| Formula | Space group | System | Theory | Remark | Result |
|---|---|---|---|---|---|
| In2Sr5Se2S6 | P-3m1 | - | ML-r2SCAN shifted to the HSE06 gap+SOC | - | theoretical maximum power conversion efficiency of a 0.5 μm thick solar cell from direct absorption 15.2 % |
| ZnCu3SrSi | P6/mmm | - | ML-r²SCAN | - | tensile modulus 106 GPa |
| CaSi3Ag2As4S14 | P2/c | Fe_{Si} defect | ML-r2SCAN with HSE06 band edges | further charges may be stable | (0/-) defect level below the bottom of the conduction band 2.08 eV |
| Na2KSbO2S2 | C2 | - | ML-r²SCAN | - | splitting of the top two valence bands 0.113 eV |
| Al5AgS8 | P-4 | - | ML-r2SCAN and HSE06 | - | frequency of the highest polar LO mode 537 cm^-1 |
| AlNi2Ca | Pmma | V_{Ni}[0] defect, in the nickel-rich limit | ML-r²SCAN | - | ΔE_f without atomic relaxation 1.16 eV |
| VTa7Hf8As2C8N2 | C2 | - | ML-r²SCAN | - | resistivity × MFP, worst axis 55 ×10⁻¹⁶ Ω m² |
| Be3Nb2Si | Fmmm | - | ML-r²SCAN | - | DOS at E_F 0.162 per eV per atom |
| Tc4Zr3U | Pmmm | - | ML-r²SCAN | - | Im(ε) at 633 nm 24.4 |
| AgNi2S3 | P-3m1 | at 300 K | ML-r²SCAN | - | frequency at 50% cumulative lattice thermal conductivity 73.5 cm^-1 |
| AlZrMgLa3 | P-3m1 | - | ML-r²SCAN | - | modulus of hydrostatic compression 43 GPa |
| Ti2OS3 | R-3m | - | ML-r2SCAN+rVV10 | - | second-order elastic constant C11 157 GPa |